Be2Hg6Te5O12F6 (C222)
functional: ML-r2SCAN+rVV10
effective mass of a hole (m*_h): 3.9 m0

CrMgF₆ (#2)
functional: ML-r2SCAN+U
effective mass of a hole (m*_h): 10.6 m0

C8H24N7Ta (C2/m)
functional: ML-r2SCAN+rVV10
effective mass of a hole (m*_h): 11.0 m0

SnSr₂ (#62)
functional: ML-r2SCAN
remark: without LO-TO splitting
highest-frequency Γ mode without LO–TO splitting: 143 cm⁻¹

Si₀.₆₉La₀.₂₅Ti₀.₀₆O₁.₀₇₈N₀.₅₃₁ glass
functional: an ML model of a learned potential
density: 3.81 g/cm3

As₂₁Sb₁₇Te₃₆Se₂₆ glass
functional: ML-r2SCAN+rVV10
remark: a learned potential made the glass
elastic modulus: 18.7 GPa

Al₂Zn₂Hf₃ (#65)
functional: ML-PBEsol
ΔH_f: -0.33 eV per atom

C₂₀H₃₆NiS₈ (#1)
functional: ML-HSE06
estimated band-gap energy: 1.49 eV

SrPt2Zn5 (Immm)
functional: ML-r2SCAN
ΔH_f: -0.51 eV per atom

SbBSe₃ (#164)
functional: ML-HSE06
ε_inf: 10.8

GaAl₇Mg₈Si₈ (#62), (0 1 0)-oriented surface
functional: ML-r2SCAN
work function φ: 3.95 eV

amorphous As31Ge7In3Se59
functional: ML-r2SCAN
remark: a learned potential made the glass
static relative permittivity: 11.0

Cu(111) on LaOBr(001) (matlockite structure)
functional: ML-r2SCAN+rVV10 with HSE06 band edges
Schottky barrier Φ_n: 1.54 eV

interface between palladium(111) and Ta-terminated ditantalum nitride (10−11)
functional: ML-r2SCAN+rVV10
remark: this method failed a lab check
reversible work per unit area to separate the interface into two free surfaces: 5.29 J/m²

Bi₃SnK₅ (#14)
functional: ML-r2SCAN+rVV10
average electron effective mass: 0.162 m0

TlHgPF6 (Cm)
functional: ML-r2SCAN+rVV10
average electron effective mass: 0.61 m0

amorphous La0.8Ti0.2O1.6 on InAlAs2
functional: ML-r2SCAN with hybrid band edges
remark: a learned potential made the glass; this method failed a lab check
conduction-band offset ΔE_c (La₀.₈Ti₀.₂O₁.₆ minus InAlAs₂): 1.94 eV

rhombohedral yttrium oxyfluoride (0001) covered by rock-salt neodymium antimonide (100)
functional: ML-r2SCAN+rVV10
remark: this method failed a lab check
work per unit area to separate the interface into two free surfaces: 0.48 J/m²

silver(111) contact to monolayer gallium selenide
functional: ML-r2SCAN+rVV10
unrelaxed W_sep: 0.50 J/m²

Sc₃SiTe₂ (#139), (0 0 1)-oriented surface
functional: ML-RPBE
RPBE adsorption energy of O: -0.62 eV

Mn₃Rb₂Br₈ (#12)
functional: ML-HSE06
estimated band-gap energy: 4.58 eV

strontium zirconate/Ba₀.₅Sr₀.₅Zr₀.₇₅Sn₀.₂₅O₃ grown on NdScO₃(001)
functional: an ML model of a dielectric-dependent hybrid with spin–orbit coupling
remark: this method failed a lab check
band offset VBM(SrZrO₃) − VBM(Ba₀.₅Sr₀.₅Zr₀.₇₅Sn₀.₂₅O₃): 0.07 eV

orthorhombic antiperovskite Ba₃GeO(010) covered by cubic barium sulfide (100)
functional: ML-r2SCAN+rVV10
remark: this method failed a lab check
work per unit area to separate the interface into two free surfaces: 0.63 J/m²

Ag₄Al₈AsSe₈N₃ (#119)
functional: ML-HSE06
estimated band-gap energy: 1.59 eV

Ca₂BaF₇ (#12), neutral F vacancy, F-rich
functional: ML-r2SCAN
formation enthalpy: 0.77 eV

Y4Pd3O12 (P-1), Sb on Pd's site
functional: ML-DD-RSH-CAM
remark: further charges may be stable
(+/0) defect level above the top of the valence band: 2.44 eV

hafnium ditelluride contact to monolayer tin selenide
functional: ML-r2SCAN+rVV10
unrelaxed W_sep: 0.33 J/m²

V2CoRhGe2 (Pm)
functional: ML-r2SCAN
shear modulus: 81 GPa

ZnCu₂SiSe₂S₂ (#5), (1 1 -1)-oriented surface
functional: ML-r2SCAN
surface energy σ: 0.48 J/m²

SiO₂/HfO₂ (amorphous, oxide dipole layer with Lu/Be = 75/25)
functional: ML-r2SCAN
remark: a learned potential made the glass; this method failed a lab check; the HfO2 is largely crystalline
threshold voltage shift: -0.202 V

Mn₃Ba₁₂As₁₀ (#2)
functional: ML-r2SCAN+rVV10
remark: without LO-TO splitting
highest-frequency Γ mode without LO–TO splitting: 216 cm⁻¹

Bi₅Ca₃Na₂Ba₅ (#10)
functional: ML-r2SCAN
free-carrier plasma frequency: 0.73 eV